ML estimates for known or invented materials:

Calculations on the (131) surface of LaCo4Ga (Cmmm) with ML-DFT-r2SCAN yield a surface energy of 1.54 J/m2.